## Ba2ZnO3 (space group C2/c), Mn on Zn's site, in the growth that favours it most
ML-r2SCAN with HSE06 band edges results
remark: further charges may be stable
formation energy E_f of the defect with charge +2 for a Fermi level at the top of the valence band: -4.08 eV

## Ac3InO6 (space group Cmc21), O_i defect, growth conditions most conducive to defect formation
ML-r2SCAN with HSE06 band edges results
remark: further charges may be stable
formation energy E_f of the defect with charge +2 for a Fermi level at the top of the valence band: 0.56 eV

## Sr5Sn2As6 (space group Pbam), Vac_Sn defect, growth conditions most conducive to defect formation
ML-r2SCAN+rVV10 with HSE06 band edges results
remark: further charges may be stable
formation energy E_f of the defect with charge +2 for a Fermi level at the top of the valence band: 1.20 eV

## Zr3SiO8 (space group I-42m), N_O defect, growth conditions most conducive to defect formation
ML-r2SCAN with HSE06 band edges results
remark: further charges may be stable
formation energy E_f of the defect with charge +2 for a Fermi level at the top of the valence band: -1.26 eV

## BeGa4Sb4Se (space group R3m), Vac_Se defect, growth conditions most conducive to defect formation
ML-r2SCAN+rVV10 with HSE06 band edges results
remark: further charges may be stable
formation energy E_f of the defect with charge +2 for a Fermi level at the top of the valence band: 2.29 eV

## Cs4KS5 (space group Cm), Cs_i defect, growth conditions most conducive to defect formation
ML-r2SCAN with HSE06 band edges results
remark: further charges may be stable
formation energy E_f of the defect with charge +2 for a Fermi level at the top of the valence band: -0.39 eV

## Cr2O4(P2O7) (space group Pnma), Nb_Cr defect, growth conditions most conducive to defect formation
ML-r2SCAN with HSE06 band edges results
remark: further charges may be stable
formation energy E_f of the defect with charge +2 for a Fermi level at the top of the valence band: 0.49 eV

## TiS2 (space group R-3m), S_i defect, growth conditions most conducive to defect formation
ML-r2SCAN+rVV10 with HSE06 band edges results
remark: further charges may be stable
formation energy E_f of the defect with charge +2 for a Fermi level at the top of the valence band: 1.24 eV

## B (space group R-3m), Be on B's site, in the growth that favours it most
ML-r2SCAN with HSE06 band edges results
remark: further charges may be stable
formation energy E_f of the defect with charge +2 for a Fermi level at the top of the valence band: 2.27 eV

## Zn4Se3S (space group R3m), Ni on Zn's site, in the growth that favours it most
ML-r2SCAN with HSE06 band edges results
remark: further charges may be stable
formation energy E_f of the defect with charge +2 for a Fermi level at the top of the valence band: 0.96 eV

## Be4SeS3 (space group R3m), S_i defect, growth conditions most conducive to defect formation
ML-r2SCAN with HSE06 band edges results
remark: further charges may be stable
formation energy E_f of the defect with charge +2 for a Fermi level at the top of the valence band: 3.45 eV

## Ga7BN8 (space group Cm), Si on N's site, in the growth that favours it most
ML-r2SCAN with HSE06 band edges results
remark: further charges may be stable
formation energy E_f of the defect with charge +2 for a Fermi level at the top of the valence band: 2.08 eV

## brownmillerite-type Ca2Al2O5, Th_Al defect, growth conditions most conducive to defect formation
ML-r2SCAN with HSE06 band edges results
remark: further charges may be stable
formation energy E_f of the defect with charge +2 for a Fermi level at the top of the valence band: -1.95 eV

## GeS2 (space group I-42d), S_Ge defect, growth conditions most conducive to defect formation
ML-r2SCAN+rVV10 with HSE06 band edges results
remark: further charges may be stable
formation energy E_f of the defect with charge +2 for a Fermi level at the top of the valence band: 0.57 eV

## Al2SiSe (space group I-42d), Si_i defect, growth conditions most conducive to defect formation
ML-r2SCAN+rVV10 with HSE06 band edges results
remark: further charges may be stable
formation energy E_f of the defect with charge +2 for a Fermi level at the top of the valence band: 1.16 eV

## Sr6Ta2V4O21 (space group P-1), N_O defect, growth conditions most conducive to defect formation
ML-r2SCAN with HSE06 band edges results
remark: further charges may be stable
formation energy E_f of the defect with charge +2 for a Fermi level at the top of the valence band: -1.09 eV

## HgMgS2 (space group Pna21), interstitial Hg, in the growth that favours it most
ML-r2SCAN with HSE06 band edges results
remark: further charges may be stable
formation energy E_f of the defect with charge +2 for a Fermi level at the top of the valence band: -1.28 eV

## olivine-type Mg2GeS4, vanadium-on-Mg substitution, growth conditions most conducive to defect formation
ML-r2SCAN with HSE06 band edges results
remark: further charges may be stable
formation energy E_f of the defect with charge +2 for a Fermi level at the top of the valence band: -1.25 eV

## Rb2Ba6Si4O15 (space group P2/c), Si_i defect, growth conditions most conducive to defect formation
ML-r2SCAN with HSE06 band edges results
remark: further charges may be stable
formation energy E_f of the defect with charge +2 for a Fermi level at the top of the valence band: -2.82 eV

## Ga2O3 (space group R-3c), Cr on Ga's site, in the growth that favours it most
ML-r2SCAN with HSE06 band edges results
remark: further charges may be stable
formation energy E_f of the defect with charge +2 for a Fermi level at the top of the valence band: -3.16 eV

## Mg3CdS4 (space group R-3m), S_Mg defect, growth conditions most conducive to defect formation
ML-r2SCAN+rVV10 with HSE06 band edges results
remark: further charges may be stable
formation energy E_f of the defect with charge +2 for a Fermi level at the top of the valence band: 0.83 eV

## HgZnSn2P4 (space group I-4), W_Sn defect, growth conditions most conducive to defect formation
ML-r2SCAN+rVV10 with HSE06 band edges results
remark: further charges may be stable
formation energy E_f of the defect with charge +2 for a Fermi level at the top of the valence band: 2.58 eV

## ZrP2S6 (space group P42/m), As_S defect, growth conditions most conducive to defect formation
ML-r2SCAN with HSE06 band edges results
remark: further charges may be stable
formation energy E_f of the defect with charge +2 for a Fermi level at the top of the valence band: 0.17 eV

## Hg7Ge3Te3Se4 (space group Cc), Se_i defect, growth conditions most conducive to defect formation
ML-r2SCAN+rVV10 with HSE06 band edges results
remark: further charges may be stable
formation energy E_f of the defect with charge +2 for a Fermi level at the top of the valence band: 1.12 eV